Task: estimate the ML-r²SCAN+rVV10 with HSE06 band edges result for HfS2 monolayer in contact with VN(100) (remark: this method failed a lab check).
Answer: Φ_Bn 0.3 eV

Q: What does ML-r²SCAN+rVV10 with HSE06 band edges give for GeS monolayer in contact with ZrSiS (remark: this method failed a lab check)?
A: The Φ_Bn is 1.6 eV.

Task: estimate the ML-r²SCAN+rVV10 with HSE06 band edges result for α-In2Se3 monolayer (tetrahedral In down) in contact with Os(10-10) (remark: this method failed a lab check).
Answer: Φ_Bn 0.2 eV

Q: What does ML-r²SCAN+rVV10 with HSE06 band edges give for h-BN monolayer in contact with Mg(0001) (remark: this method failed a lab check)?
A: The Φ_Bn is 2.5 eV.

Task: estimate the ML-r²SCAN+rVV10 with HSE06 band edges result for monolayer Bi2Se3 on IrTe2 (remark: this method failed a lab check).
Answer: Φ_Bn -0.4 eV

Task: estimate the ML-r²SCAN+rVV10 with HSE06 band edges result for PtSe2 monolayer in contact with Fe(110) (remark: this method failed a lab check).
Answer: Φ_Bn 1.1 eV

Task: estimate the ML-r²SCAN+rVV10 with HSE06 band edges result for PtTe2 monolayer in contact with PdTe2 (remark: this method failed a lab check).
Answer: Φ_Bn 0.7 eV

Task: estimate the ML-r²SCAN+rVV10 with HSE06 band edges result for monolayer PtSe2 on TiSe2 (remark: this method failed a lab check).
Answer: Φ_Bn 1.2 eV

Q: What does ML-r²SCAN+rVV10 with HSE06 band edges give for monolayer PtS2 on Al(100) (remark: this method failed a lab check)?
A: The Φ_Bn is 1.1 eV.

Task: estimate the ML-r²SCAN+rVV10 with HSE06 band edges result for WSe2 monolayer in contact with Cr(110) (remark: this method failed a lab check).
Answer: Φ_Bn 0.8 eV

Task: estimate the ML-r²SCAN+rVV10 with HSE06 band edges result for MoTe2 monolayer in contact with Nb(110) (remark: this method failed a lab check).
Answer: Φ_Bn 0.6 eV

Q: What does ML-r²SCAN+rVV10 with HSE06 band edges give for h-BN monolayer in contact with Bi(01-12) (remark: this method failed a lab check)?
A: The Φ_Bn is 2.9 eV.

Q: What does ML-r²SCAN+rVV10 with HSE06 band edges give for WSSe monolayer (Se side down) in contact with Ta(110) (remark: this method failed a lab check)?
A: The Φ_Bn is 0.9 eV.

Q: What does ML-r²SCAN+rVV10 with HSE06 band edges give for WS2 monolayer in contact with TiSe2 (remark: this method failed a lab check)?
A: The Φ_Bn is 1.6 eV.

Task: estimate the ML-r²SCAN+rVV10 with HSE06 band edges result for PbI2 monolayer in contact with ZrSiSe (remark: this method failed a lab check).
Answer: Φ_Bn 0.7 eV

Q: What does ML-r²SCAN+rVV10 with HSE06 band edges give for α-In2Se3 monolayer (tetrahedral In down) in contact with NbC(100) (remark: this method failed a lab check)?
A: The Φ_Bn is 0.0 eV.

Task: estimate the ML-r²SCAN+rVV10 with HSE06 band edges result for phosphorene monolayer in contact with Ir(111) (remark: this method failed a lab check).
Answer: Φ_Bn 0.4 eV

Q: What does ML-r²SCAN+rVV10 with HSE06 band edges give for monolayer Bi2Se3 on Fe(110) (remark: this method failed a lab check)?
A: The Φ_Bn is -0.6 eV.

Task: estimate the ML-r²SCAN+rVV10 with HSE06 band edges result for monolayer MoSi2N4 on Ti2CCl2 (remark: this method failed a lab check).
Answer: Φ_Bn 1.4 eV

Task: estimate the ML-r²SCAN+rVV10 with HSE06 band edges result for HfS2 monolayer in contact with Au(110) (remark: this method failed a lab check).
Answer: Φ_Bn 0.3 eV

Q: What does ML-r²SCAN+rVV10 with HSE06 band edges give for PbI2 monolayer in contact with Cd(0001) (remark: this method failed a lab check)?
A: The Φ_Bn is -0.3 eV.

Q: What does ML-r²SCAN+rVV10 with HSE06 band edges give for WSi2N4 monolayer in contact with VN(100) (remark: this method failed a lab check)?
A: The Φ_Bn is 0.7 eV.

Task: estimate the ML-r²SCAN+rVV10 with HSE06 band edges result for BiOCl monolayer in contact with HfN(100) (remark: this method failed a lab check).
Answer: Φ_Bn -0.8 eV

Task: estimate the ML-r²SCAN+rVV10 with HSE06 band edges result for PdS2 monolayer in contact with ZrSiS (remark: this method failed a lab check).
Answer: Φ_Bn 0.8 eV

Q: What does ML-r²SCAN+rVV10 with HSE06 band edges give for BiOBr monolayer in contact with 1T-TaSe2 (remark: this method failed a lab check)?
A: The Φ_Bn is 0.2 eV.

Task: estimate the ML-r²SCAN+rVV10 with HSE06 band edges result for MoSi2N4 monolayer in contact with HfN(100) (remark: this method failed a lab check).
Answer: Φ_Bn -0.1 eV

Task: estimate the ML-r²SCAN+rVV10 with HSE06 band edges result for monolayer TiS3 on NbSe2 (remark: this method failed a lab check).
Answer: Φ_Bn 0.8 eV

Task: estimate the ML-r²SCAN+rVV10 with HSE06 band edges result for PtTe2 monolayer in contact with Cr(100) (remark: this method failed a lab check).
Answer: Φ_Bn 1.2 eV

Task: estimate the ML-r²SCAN+rVV10 with HSE06 band edges result for Bi2Se3 monolayer in contact with PtTe (remark: this method failed a lab check).
Answer: Φ_Bn -0.5 eV

Task: estimate the ML-r²SCAN+rVV10 with HSE06 band edges result for monolayer Bi2Te3 on TiTe2 (remark: this method failed a lab check).
Answer: Φ_Bn -0.1 eV

Task: estimate the ML-r²SCAN+rVV10 with HSE06 band edges result for monolayer GaTe on Pt3Sn(111) (remark: this method failed a lab check).
Answer: Φ_Bn 0.8 eV

Task: estimate the ML-r²SCAN+rVV10 with HSE06 band edges result for BiOCl monolayer in contact with Co(10-10) (remark: this method failed a lab check).
Answer: Φ_Bn -0.4 eV